Estimated by a model fitted to DFT

InP, diffusing Hf interstitials, q = +1, zinc-blende; ML-r2SCAN; hopping barrier for long-range diffusion: 1.47 eV